ML estimates for real and hypothetical materials (not first-principles results):

Within ML-r²SCAN+rVV10, V4Na2O11 (C2/m, No. 12) is found to have a bulk elastic modulus of 68 GPa.

AgTlRbF6 (Cm, No. 8) was studied in ML-HSE, where its estimated band gap Eg equals 2.72 eV.

Within ML-r²SCAN, ZnNa2GeTeS3 (P-1, No. 2) (300 K) is found to have a lattice contribution to thermal conductivity in the isotopically pure limit of 0.78 W/(m K).

Within ML-r²SCAN+rVV10, B25.8Al9.6Zr5Si1.2O43.7N14.6 glass (remark: a learned potential made the glass) is found to have a formation energy relative to the pure elements of -2.35 eV per atom.